# Approximate values from a learned model for materials that may not exist (not calculations)

Q: What does ML-r²SCAN+U give for CaCoOsO6 (P312) (at 300 K)?
A: The isotopically pure lattice thermal conductivity is 7 W/m-K.

Q: What does ML-r²SCAN+U give for NiScGaO$_{4}$ (Imma) (temperature: 300 K)?
A: The isotopically pure lattice thermal conductivity is 29 W/m-K.

Task: estimate the ML-r²SCAN+rVV10 result for Bi$_{4}$Te$_{5}$O (P2/m).
Answer: average lattice thermal conductivity κ$_{L}$ at 300 K without isotope scattering (Boltzmann transport equation, r2SCAN) 1.0 W/m-K

Q: What does ML-r2SCAN give for Ca3Ta2O8 (I41/a) (at 300 K)?
A: The isotopically pure lattice thermal conductivity is 1.9 W/m-K.

Task: estimate the ML-r2SCAN result for Na$_{4}$Sr$_{3}$Si$_{2}$N$_{6}$ (C2/m) (temperature: 300 K).
Answer: isotopically pure lattice thermal conductivity 2.6 W/m-K

Q: What does ML-r2SCAN give for K2SnBr2Cl2F2 (I4/mmm) (temperature: 300)?
A: The average lattice thermal conductivity κ$_{L}$ at 300 K without isotope scattering (Boltzmann transport equation, r2SCAN) is 0.6 W/m-K.

Q: What does ML-r²SCAN+rVV10 give for HgInPS (R3m)?
A: The average lattice thermal conductivity κ$_{L}$ at 300 K without isotope scattering (Boltzmann transport equation, r2SCAN) is 2.4 W/m-K.

Q: What does ML-r²SCAN+rVV10 give for ordered SrBeTe$_{1.5}$S$_{0.5}$ (R3m) (temperature: 300 K)?
A: The isotopically pure lattice thermal conductivity is 2.4 W/m-K.

Q: What does ML-r2SCAN give for Y$_{2}$GeO$_{5}$ (P2$_{1}$/c) (temperature: 300 K)?
A: The isotopically pure lattice thermal conductivity is 2.9 W/m-K.

Q: What does ML-r2SCAN give for CsIn(HfO3)BrI (P21/c)?
A: The average lattice thermal conductivity κ$_{L}$ at 300 K without isotope scattering (Boltzmann transport equation, r2SCAN) is 0.9 W/m-K.

Task: estimate the ML-r2SCAN result for Lu$_{6}$Hf$_{3}$N$_{10}$ (C2/m) (temperature: 300 K).
Answer: isotopically pure lattice thermal conductivity 10 W/m-K

Task: estimate the ML-r²SCAN+rVV10 result for P$_{2}$CNO$_{6}$ (R-3).
Answer: average lattice thermal conductivity κ$_{L}$ at 300 K without isotope scattering (Boltzmann transport equation, r2SCAN) 9 W/m-K

Q: What does ML-r²SCAN+U give for BaV(AlO$_{4}$)$_{2}$ (R-3) (temperature: 300 K)?
A: The isotopically pure lattice thermal conductivity is 4 W/m-K.

Q: What does ML-r²SCAN+rVV10 give for CsK2Tl3Au2O4 (Pmna) (at 300 K)?
A: The isotopically pure lattice thermal conductivity is 0.7 W/m-K.

Q: What does ML-r²SCAN+rVV10 give for Li$_{5}$InSe$_{4}$ (Pbca) (temperature: 300)?
A: The average lattice thermal conductivity κ$_{L}$ at 300 K without isotope scattering (Boltzmann transport equation, r2SCAN) is 1.7 W/m-K.

Q: What does ML-r2SCAN give for CuHg$_{2}$AlTe$_{4}$ (Pmn2$_{1}$)?
A: The average lattice thermal conductivity κ$_{L}$ at 300 K without isotope scattering (Boltzmann transport equation, r2SCAN) is 1.1 W/m-K.